Estimates, from a fitted model

# ML-estimated thermal conductivity [W/(m K)]; ML-estimated bulk modulus K [gigapascals]
Ga0.58In1.42Se4Hg: 0.96 35.6
Nd2Os2O7 (Fd-3m): 3.62 183
SrAgBr$_3$: 0.418 26.4
tetragonal Na$_2$LuBiF$_8$ (I4$_1$/a): 1.28 62
In$_2$NiO$_4$: 7.1 178
Yb$_{0.02}$MgSi$_{0.05}$Ge$_{0.95}$N$_2$O$_{0.03}$: 16.0 160
As$_2$BeGe: 37.1 78
LiY0.3Lu0.7F4: 3.88 85
K1.95Rb0.05SnHgSe4: 0.60 20.3
ZrSe: 6.3 118
NaGa2AgSe4: 0.87 41.1
MgGeP$_2$: 21.5 71
GeSb$_6$Se$_{10}$: 0.73 38.0
Cd0.1Zn0.9Se: 5.2 63
Gd2.964Pb0.036Al5O12: 7.6 180
InSe0.99Te0.01: 6.4 31.5
Ca$_{2.958}$Mn$_{0.003}$Fe$_{0.099}$Ga$_{1.164}$Al$_{0.776}$Si$_3$O$_{12}$: 3.21 129
BeSeF$_6$: 1.61 12.7
Sr$_3$GdZn$_3$Cd$_6$P$_9$: 1.74 62
Mn$_{0.08}$B$_{0.92}$Co$_2$: 20.1 242
MnAgGe: 8.4 77
NaHoCuWO$_6$: 2.27 121
TbYS3: 1.52 80
NdAsSe$_2$O: 1.45 57